Machine-learning estimates, not calculations

Compound  Functional  Remark  Work of separation [J/m^2]
Pt2Si(112) grown on Cu3VSe4(110)  surrogate r2SCAN+rVV10  this method failed a lab check: work of separation  1.23
Fe(100) grown on NaLuS2(10-14)  surrogate r2SCAN+rVV10  this method failed a lab check: work of separation  1.37